Approximate values from a learned model for real and hypothetical materials

1. monolayer α-In2Se3 (tetrahedral In down) on Fe(110): ML-r2SCAN+rVV10 rigid work of separation 3.77 J/m2
2. VS2–1L MoSSe (S side down) interface: ML-r2SCAN+rVV10 rigid work of separation 0.34 J/m2
3. monolayer HfS2 on Tl(10-10): ML-r2SCAN+rVV10 rigid work of separation 0.50 J/m2
4. Ca2N–1L WSSe (S side down) interface: ML-r2SCAN+rVV10 rigid work of separation 1.66 J/m2
5. Rh(110)–1L InSe interface: ML-r2SCAN+rVV10 rigid work of separation 1.97 J/m2
6. monolayer HfS2 on TiSe2: ML-r2SCAN+rVV10 rigid work of separation 0.26 J/m2
7. monolayer BiOI on As(0001): ML-r2SCAN+rVV10 rigid work of separation 0.23 J/m2
8. Cu(100)–1L TiS3 interface: ML-r2SCAN+rVV10 rigid work of separation 1.55 J/m2
9. monolayer PtSe2 on VTe2: ML-r2SCAN+rVV10 rigid work of separation 0.29 J/m2
10. Cu(110)–1L SnS interface: ML-r2SCAN+rVV10 rigid work of separation 1.42 J/m2
11. Cd(0001)–1L HfSe2 interface: ML-r2SCAN+rVV10 rigid work of separation 0.52 J/m2
12. monolayer SnS on Hf(10-10): ML-r2SCAN+rVV10 rigid work of separation 4.67 J/m2
13. Pd(100)–1L BiOCl interface: ML-r2SCAN+rVV10 rigid work of separation 0.77 J/m2
14. monolayer SnSe2 on Pt(100): ML-r2SCAN+rVV10 rigid work of separation 3.19 J/m2
15. Ta(111)–1L ZrNCl interface: ML-r2SCAN+rVV10 rigid work of separation 0.99 J/m2
16. Hf(10-10)–1L GaSe interface: ML-r2SCAN+rVV10 rigid work of separation 5.00 J/m2
17. CuZn(110)–1L ZrSe2 interface: ML-r2SCAN+rVV10 rigid work of separation 0.69 J/m2
18. Zn(0001)–1L ZrS3 interface: ML-r2SCAN+rVV10 rigid work of separation 0.42 J/m2
19. PtTe–1L PbI2 interface: ML-r2SCAN+rVV10 rigid work of separation 0.22 J/m2
20. Pt(110)–1L InSe interface: ML-r2SCAN+rVV10 rigid work of separation 1.31 J/m2
21. Sc(10-10)–1L WS2 interface: ML-r2SCAN+rVV10 rigid work of separation 2.11 J/m2
22. monolayer MoSe2 on PdBi2: ML-r2SCAN+rVV10 rigid work of separation 0.36 J/m2
23. Co(10-10)–1L SnS2 interface: ML-r2SCAN+rVV10 rigid work of separation 5.77 J/m2
24. monolayer GaTe on Cd(0001): ML-r2SCAN+rVV10 rigid work of separation 0.35 J/m2